Surrogate-model predictions

Pm-3m YbIn(100) on Pm-3m Ni3Si(100)
functional: estimated r2SCAN+rVV10
interfacial work of separation: 3.26 J/m²

monoclinic Nb2Se3(10-1)/tetragonal CrO2(110) junction
functional: estimated r2SCAN+rVV10
interfacial work of separation: 0.82 J/m²